ML estimates for materials that may not exist (not calculations)

With ML-r2SCAN meta-GGA, we obtain for CaY7Ge2Pb14 (P4/m, No. 83) a mean sound speed of 1.8 km/s.

Calculations on Tl3Sr2PaS6 (C2/m, No. 12) with ML-r²SCAN+rVV10 yield a predicted band gap with spin-orbit coupling of 1.6 eV.